ML-hybrid DFT (HSE06) predicts that Nb3La3Sr2O14 (P-1) has a high-frequency dielectric constant ε∞ of 4.18.